Estimates, from a fitted model

Table. ML-estimated workfunction [eV].
O6Tb, 5.8
La0.7Ba0.3N6, 4.4
Bi4Ga3, 4.1
AsNaNi, 2.1
Li6MgI8, 4.3
AgBr3Rb2, 4.0